Surrogate-model predictions

With ML-HSE06, we obtain for C on Si's site next to Te on N's site in beta-Si3N4 (space group P63/m) a binding energy for Fermi energy at mid-gap (energy released on pairing) of 1.99 eV.
Calculations on a complex of a copper interstitial and a nitrogen interstitial (Cu_i–N_i) in beta-gallium(III) oxide with estimated HSE06 yield a binding energy for Cu_i⁺² + N_i⁺¹ ⇌ (Cu_i–N_i)⁺³ (energy released on pairing) of -0.49 eV.
With ML-r2SCAN, we obtain for manganese interstitial migration in GaP (gallium(III) phosphide) (+2 charge state) a migration barrier of 0.9 eV.
With ML-r2SCAN, we obtain for migration of the P_Ge–V_Ge pair in Ge (germanium) (-2 charge state) a migration barrier of 1.23 eV.
With ML-HSE06, we obtain for N on P's site next to interstitial vanadium (V, which isn't a vacancy) in zinc-blende InP (space group F-43m) (remark: shallow levels aren't counted) a charge-state transition level (+1/+2) referenced to the VBM of 0.6 eV.
Calculations on a complex of a gallium antisite on the arsenic site and a potassium interstitial (Ga_As–K_i) in GaAs (gallium(III) arsenide) with ML-estimated HSE06 yield a binding energy for Ga_As⁻² + K_i⁺¹ ⇌ (Ga_As–K_i)⁻¹ (energy released on pairing) of 0.85 eV.
With ML-estimated HSE06, we obtain for Mg on Ti's site next to P on O's site in rutile TiO2 (space group P42/mnm) (remark: shallow levels aren't counted) a charge-state transition level (-3/+3) referenced to the VBM of 2.27 eV.
Calculations on a complex of chlorine substituting for silicon and the carbon vacancy (Cl_Si–V_C) in 4H-silicon carbide with ML-HSE06 (remark: shallow levels aren't counted) yield a charge-state transition level (-1/0) referenced to the VBM of 2.46 eV.
Calculations on Au on Si's site next to Pd on Si's site in diamond cubic Si (space group Fd-3m) with surrogate HSE06 yield a binding energy for Au_Si⁻¹ + Pd_Si⁻¹ ⇌ (Au_Si–Pd_Si)⁻² (energy released on pairing) of 1.37 eV.
Calculations on Ga on La's site next to interstitial Cl in rhombohedral LaAlO3 (space group R-3c) with surrogate HSE06 yield a binding energy for Ga_La⁰ + Cl_i⁺¹ ⇌ (Ga_La–Cl_i)⁺¹ (energy released on pairing) of 0.97 eV.
Calculations on a complex of phosphorus substituting for hafnium and a lithium interstitial (P_Hf–Li_i) in m-hafnia with ML-predicted HSE06 yield a binding energy for Fermi level at the host's own trapped hole's level (energy released on pairing) of 0.53 eV.
Calculations on a complex of aluminum substituting for indium and lanthanum substituting for indium (Al_In–La_In) in cubic indium(III) oxide with ML-estimated HSE06 yield a binding energy for Al_In⁰ + La_In⁰ ⇌ (Al_In–La_In)⁰ (energy released on pairing) of 0.16 eV.
Calculations on migration of the Zr_N–V_N pair in TaN (tantalum mononitride) (space group P-6m2, #187) (WC-type) with estimated r2SCAN yield a migration barrier of 4.83 eV.
With surrogate HSE06, we obtain for a complex of phosphorus substituting for oxygen and zinc substituting for zirconium (P_O–Zn_Zr) in m-zirconium dioxide a binding energy for P_O⁺⁷ + Zn_Zr⁻² ⇌ (P_O–Zn_Zr)⁺⁵ (energy released on pairing) of 4.03 eV.
Calculations on a complex of bromine substituting for oxygen and tantalum substituting for indium (Br_O–Ta_In) in InGaZnO4 (IGZO) (space group P2/m, #10) (ordered alloy structure) with surrogate HSE06 yield a binding energy for Br_O⁺¹ + Ta_In⁺² ⇌ (Br_O–Ta_In)⁺³ (energy released on pairing) of -0.71 eV.
Calculations on a complex of zirconium substituting for aluminum and a copper interstitial (Zr_Al–Cu_i) in alpha-aluminum oxide with ML-predicted HSE06 (remark: shallow levels aren't counted) yield a charge-state transition level (+2/+3) referenced to the VBM of 2.16 eV.